Surrogate-model predictions

crystal  symmetry  case  functional  remark  result
monoclinic ZrO2  P21/c  Mo on Zr's site next to N on O's site  surrogate hybrid DFT (HSE06)  shallow levels aren't counted  transition level ε(7+/6+) measured down from the CBM 4.67 eV
InGaZnO4  P2/m  (Sn_{Ga}–Ti_{In}) defect complex, an ordered alloy  surrogate hybrid DFT (HSE06)  -  complex binding energy for Fermi level at the valence band maximum (energy cost of separating the pair) -0.23 eV
4H-SiC  P6_3mc  (As_{Si}–S_{C}) defect complex  ML-hybrid DFT (HSE06)  -  complex binding energy for (As_{Si}–S_{C})^{2+} from As_{Si}^{1+} + S_{C}^{1+} (energy cost of separating the pair) -0.21 eV
SnO  P4/nmm  Be migration by the interstitial mechanism, tetragonal, charge 0  surrogate hybrid DFT (HSE06)  -  migration barrier 0.83 eV
monoclinic HfO2  P2_1/c  (Cd_{Hf}–Nb_{Hf}) defect complex  estimated hybrid DFT (HSE06)  shallow levels aren't counted  transition level ε(1-/2-) measured from the VBM 4.27 eV
wurtzite GaN  P63mc  As on Ga's site next to Zn on Ga's site  estimated hybrid DFT (HSE06)  -  complex binding energy for neutral defects (energy cost of separating the pair) 2.7 eV
alpha-Al2O3  R-3c  Hf on Al's site next to Te on O's site  ML-hybrid DFT (HSE06)  -  complex binding energy for (Hf_{Al}–Te_{O})^{2+} from Hf_{Al}^{1+} + Te_{O}^{1+} (energy cost of separating the pair) 0.06 eV
low quartz (SiO2)  -  (F_{O}–Fe_{Si}) defect complex  surrogate hybrid DFT (HSE06)  -  complex binding energy for neutral defects (energy cost of separating the pair) 5.48 eV
CdTe  F-43m  diffusion of interstitial platinum, zinc-blende, q = +1  ML-predicted DFT (r2SCAN)  -  migration barrier 0.5 eV
diamond cubic Si  -  monovacancy neighboring a vanadium interstitial defect  ML-predicted hybrid DFT (HSE06)  shallow levels aren't counted  transition level ε(0/1-) measured down from the CBM 0.38 eV
C  Fd-3m  (Ge_{C}–F_{i}) defect complex  estimated hybrid DFT (HSE06)  -  complex binding energy for Fermi level in the middle of the gap (energy cost of separating the pair) -0.27 eV
rutile SnO2  -  (C_{O}–V_{Sn}) defect complex  ML-predicted hybrid DFT (HSE06)  -  complex binding energy for Fermi level at the conduction band minimum (energy cost of separating the pair) 4.58 eV
bixbyite In2O3  Ia-3  Ca on In's site next to Ge on In's site  estimated hybrid DFT (HSE06)  shallow levels aren't counted  transition level ε(1+/0) measured from the VBM 0.47 eV
MgO  Fm-3m  diffusion of interstitial nitrogen, rock-salt, q = -3  ML-estimated DFT (r2SCAN)  -  migration barrier 1.97 eV
GaP  F-43m  diffusion of interstitial nitrogen, zinc-blende, q = +2  estimated DFT (r2SCAN)  -  migration barrier 1.54 eV
AlN  P63mc  Te migration by the vacancy mechanism, wurtzite, on N's site, paired with a vacancy of N, charge -2  ML-hybrid DFT (HSE06)  -  migration barrier 5.08 eV
c-BN  -  (Al_{B}–Y_{B}) defect complex  surrogate hybrid DFT (HSE06)  -  complex binding energy for (Al_{B}–Y_{B})^{1+} from Al_{B}^{0} + Y_{B}^{1+} (energy cost of separating the pair) 0.18 eV
GeO2  P4_2/mnm  migration of the N_{O}–V_{O} pair, rutile, q = +3  ML-DFT (r2SCAN)  -  migration barrier 2.23 eV
InP  F-43m  diffusion of interstitial rhenium, zinc-blende, q = +2  ML-hybrid DFT (HSE06)  -  migration barrier 1.4 eV
monoclinic Ga2O3  -  (F_{O}–La_{Ga}) defect complex  surrogate hybrid DFT (HSE06)  -  complex binding energy for (F_{O}–La_{Ga})^{1+} from F_{O}^{1+} + La_{Ga}^{0} (energy cost of separating the pair) 0.25 eV
HfSiO4  I4_1/amd  (Ga_{Si}–Mg_{Si}) defect complex  ML-predicted hybrid DFT (HSE06)  shallow levels aren't counted  transition level ε(1-/2-) measured from the VBM 1.96 eV
hexagonal La2O3  P-3m1  Ga on O's site next to Ge on La's site  ML-estimated hybrid DFT (HSE06)  shallow levels aren't counted  transition level ε(2-/3-) measured from the VBM 4.44 eV
zinc-blende Si0.5Ge0.5  -  (Sn_{Ge}–V_{Ge}) defect complex, an ordered alloy  surrogate hybrid DFT (HSE06)  -  complex binding energy for (Sn_{Ge}–V_{Ge})^{1-} from Sn_{Ge}^{0} + V_{Ge}^{1-} (energy cost of separating the pair) 0.44 eV
zinc-blende GaSb  F-43m  (In_{Ga}–H_{i}) defect complex  estimated hybrid DFT (HSE06)  -  complex binding energy for neutral defects (energy cost of separating the pair) 0.05 eV
zinc-blende ZnSe  F-43m  (Mn_{Zn}–Si_{Zn}) defect complex  surrogate hybrid DFT (HSE06)  -  complex binding energy for (Mn_{Zn}–Si_{Zn})^{2+} from Mn_{Zn}^{0} + Si_{Zn}^{2+} (energy cost of separating the pair) 0.19 eV
Sc2O3  Ia-3  diffusion of interstitial antimony, bixbyite, q = -1  ML-estimated DFT (r2SCAN)  -  migration barrier 1.12 eV
HfZrO4  Pc  F on O's site next to Na on Zr's site, an ordered alloy  surrogate hybrid DFT (HSE06)  shallow levels aren't counted  transition level ε(0/2-) measured from the VBM 1.46 eV
ZnTe  F-43m  Na on Zn's site next to Sc on Zn's site  ML-estimated hybrid DFT (HSE06)  -  complex binding energy for Fermi level at the valence band maximum (energy cost of separating the pair) 0.37 eV